ML-r2SCAN with HSE06 band edges predicts that a native O interstitial in SnTa2O6 (space group No. 13) (remark: further charges may be stable) has a (+/0) level relative to the valence band maximum of 0.6 eV.
ML-DFT-r2SCAN gives (La2O3)0.361(SiO2)0.571(TiO2)0.068 glass (remark: a learned potential made the glass) a static relative permittivity of 16.
ML-DFT-r2SCAN predicts that the (010) surface of HfTi2Si9O24 (space group No. 35) (from the bulk band edges) has a valence band maximum below the vacuum level of 8.3 eV.
an ML model of a dielectric-dependent hybrid + SOC predicts that LaLuO3/BiLuO3, coherently strained to (001)-oriented SrHfO3 (remark: this method failed a lab check) has a VBM of LaLuO3 relative to BiLuO3 of -0.6 eV.
ML-DFT-r2SCAN predicts that the (201) surface of Fe3CoNi2 (space group No. 65) has a work function Φ of 4.8 eV.
ML-r2SCAN+rVV10 with HSE06 band edges gives a Cd vacancy in cadmium sulphide (space group No. 225) (in the growth regime where the defect forms most readily) (remark: further charges may be stable) a midgap formation energy of 1.3 eV.
ML-DFT-r2SCAN predicts that Ti3AuAl2 (space group Cmmm) has an ωp of 3.5 eV.
ML-r2SCAN with HSE06's shift predicts that Ge12As41Te47 glass (remark: a learned potential made the glass; this method failed a lab check) has a predicted Tauc-plot optical bandgap of 0.7 eV.
ML-r2SCAN+rVV10 gives IrCr3N8 (space group No. 63) a modulus of rigidity of 194 GPa.
ML-DFT-r2SCAN gives amorphous Fe65B19Ga11Zr5 (remark: a learned potential made the glass) a volumetric mass density of 7.3 g/cc.
ML-HSE06 + SOC gives InxGa1−xAs (x = 0.625)/GaAs1−xSbx (x = 0.375), coherently strained to (001)-oriented In0.375Al0.625As (remark: this method failed a lab check) a CBM of GaAs0.625Sb0.375 relative to In0.625Ga0.375As of 0.5 eV.
ML-DFT-r2SCAN gives largely disordered Lu3W on a-HfO2 (remark: a learned potential made the glass; this method failed a lab check) an EWF of 3.4 eV.
ML-DFT-r2SCAN predicts that a film of TiRe on Ga2AsP(110) has an interfacial energy of 0.4 J m-2.
ML-DFT-r2SCAN gives Sr2MgO2Cl2 (space group No. 2) an effective mass of electrons of 0.4 m0.
an ML model of a learned potential gives Si10As33Se57 glass a volumetric mass density of 3.9 g/cc.
ML-HSE06 on a learned potential's paths predicts that Cu vacancy (V_Cu) diffusion in Cu2GeSeS2 (space group No. 36) (ion charge: 3, path: the easiest) has an activation barrier for hopping of 0.7 eV.
ML-r2SCAN+rVV10 predicts that Si0.59Ca0.28B0.13O1.163N0.328 glass (remark: a learned potential made the glass) has a modulus of elasticity in tension of 82 GPa.
ML-HSE06 + SOC gives In0.375Al0.625As/In0.6875Al0.3125As0.1875P0.8125 on Hg0.1875Cd0.8125S(110) (remark: this method failed a lab check) a VBM of In0.375Al0.625As relative to In0.6875Al0.3125As0.1875P0.8125 of 0.2 eV.
ML-rev-vdW-DF2 predicts that SrLaI4 (space group No. 15) has a predicted bandgap of 0.0 eV.
ML-r2SCAN+rVV10 predicts that (SiO2)0.641(TiO2)0.254(Al2O3)0.105 glass (remark: a learned potential made the glass) has a volumetric mass density of 2.6 g/cc.
ML-DFT-r2SCAN predicts that a dilute Ru solute in Mn (space group I-43m) has a heat of solution with respect to the pure elemental solute of -0.7 eV.
ML-DFT-r2SCAN predicts that W64Ni21Mn15 glass (remark: a learned potential made the glass; the modulus is about 15% above a fully relaxed glass's) has a modulus of elasticity in tension of 190 GPa.
ML-DFT-r2SCAN predicts that Sr3BiBN4 (space group No. 82) has a direction-averaged coefficient of linear thermal expansion (CLTE) at room temperature of 13 10⁻⁶/K.
ML-r2SCAN+rVV10 predicts that K3NaPu2Se6 (space group No. 12) has a modulus of rigidity of 19 GPa.